SiBe (space group Pm-3m) / ML-r²SCAN / intrinsic resistivity at 300 K 8.9 μΩ-cm
ScCuSi2 (space group P4/nmm, tetragonal) / ML-r²SCAN / intrinsic resistivity at 300 K 21.4 μΩ-cm
Nb3V7Fe2Pd18Pt4 (space group P4mm, tetragonal) / ML-r²SCAN / intrinsic resistivity at 300 K 37.9 μΩ-cm
TaAuAl (space group P-6m2, hexagonal) / ML-r²SCAN / intrinsic resistivity at 300 K 37.6 μΩ-cm
Ta3TiV3Cr16Ru (space group P3m1, trigonal) / ML-r²SCAN / intrinsic resistivity at 300 K 45.3 μΩ-cm
Ca4Ga6Ni3 (space group Pbam, orthorhombic) / ML-r²SCAN / intrinsic resistivity at 300 K 41.2 μΩ-cm
ZrZn2Ga (space group P-3m1) / ML-PBEsol + SOC / intrinsic resistivity at 300 K 18.7 μΩ-cm
In5Sb (space group P1, triclinic) / ML-r²SCAN / intrinsic resistivity at 300 K 28.9 μΩ-cm
Mn8Si (space group R-3, rhombohedral) / ML-r²SCAN / intrinsic resistivity at 300 K 73 μΩ-cm
TmTiMnNi4B3 (space group P-42m) / ML-PBEsol + SOC / intrinsic resistivity at 300 K 64 μΩ-cm
LaMg2 (space group Imma, orthorhombic) / ML-r²SCAN / intrinsic resistivity at 300 K 79 μΩ-cm
HfCu2 (space group I4/mmm) / ML-r²SCAN / intrinsic resistivity at 300 K 22.4 μΩ-cm
SrLaPt8B2 (space group P6/mmm, hexagonal) / ML-r²SCAN / intrinsic resistivity at 300 K 25.7 μΩ-cm
Mg2MnNi2 (space group Immm, orthorhombic) / ML-PBEsol / intrinsic resistivity at 300 K 11.3 μΩ-cm
InIrGa5 (space group P4/mmm) / ML-r²SCAN / intrinsic resistivity at 300 K 22.0 μΩ-cm
SbSc3S2 (space group Immm, orthorhombic) / ML-r²SCAN / intrinsic resistivity at 300 K 38.7 μΩ-cm
AuHf3Si4 (space group Pm, monoclinic) / ML-r²SCAN / intrinsic resistivity at 300 K 41.2 μΩ-cm
CaMn (space group Pm-3m, cubic) / ML-r²SCAN / intrinsic resistivity at 300 K 27.8 μΩ-cm
DyRu2Ge2 (space group I4/mmm) / ML-r²SCAN / intrinsic resistivity at 300 K 19.2 μΩ-cm
Mg3Ga7Fe2Ru3Pt9 (space group Pbcm, orthorhombic) / ML-r²SCAN / intrinsic resistivity at 300 K 32.2 μΩ-cm
FeNiSi (space group F-43m) / ML-r²SCAN / intrinsic resistivity at 300 K 11.5 μΩ-cm
Ti9V3MoN5 (space group R-3m, rhombohedral) / ML-r²SCAN / intrinsic resistivity at 300 K 62 μΩ-cm
Hf2BeC2 (space group R3m) / ML-r²SCAN / intrinsic resistivity at 300 K 11.4 μΩ-cm
Gd2AuAl (space group C2/m, monoclinic) / ML-r²SCAN / intrinsic resistivity at 300 K 93 μΩ-cm